SnLa₃Sb₅ (P6₃/mcm) by ML-r²SCAN+rVV10 => resistivity–mean free path product (ρλ) 28.7 ×10⁻¹⁶ Ω m²
CaTlKO₃ (C2/c) by ML-DD-r²SCANH with spin-orbit coupling => smallest vertical gap relative to the band gap Eg, both from DD-r2SCANH 0.076 eV
Th17B10Sb9RuC3 (Cmcm) by ML-r2SCAN meta-GGA => E-modulus 142 GPa
ordered SiTe₀.₅Se₁.₅ (Cm) by ML-r²SCAN+rVV10 shifted to the HSE06 gap => theoretical maximum power conversion efficiency of a 0.5 μm thick solar cell from direct absorption 6.9 %